Properties predicted by machine learning (not calculations)

B6 Dy1 Ni12 [R-3m]
functional: ML-r2SCAN
free-carrier plasma frequency: 3.18 eV

Al2 Hf2 Mg1 Rh2 Ru1 [P-4m2]
functional: ML-r2SCAN
free-carrier plasma frequency: 2.58 eV

Au1 Hf1 In1 Ti1 [Cmcm]
functional: ML-r2SCAN
free-carrier plasma frequency: 3.18 eV

Bi1 Pt2 Te2 [P6_3/mmc]
functional: an ML model of the bands' velocities (r2SCAN, with PBEsol's spin-orbit correction)
plasma energy ħω_p (r2SCAN): 4.02 eV

Ga2 Ni3 Sn1 [P-6m2]
functional: ML-r2SCAN
free-carrier plasma frequency: 5.53 eV

Ca5 In2 [R-3m]
functional: ML-r2SCAN
free-carrier plasma frequency: 0.85 eV

Cu2 Fe3 Y1 [P6/mmm]
functional: ML-r2SCAN
free-carrier plasma frequency: 3.93 eV

YAu8Ga2 [C2/m]
functional: ML-r2SCAN
free-carrier plasma frequency: 4.81 eV